Surrogate-model predictions for materials that may not exist.

AlPdCaGe₂ [I4̄m2] was studied in ML-r2SCAN, quasi-harmonic to first order, where its r2SCAN-calculated average linear thermal expansivity at room temperature equals 15.4 10⁻⁶/K.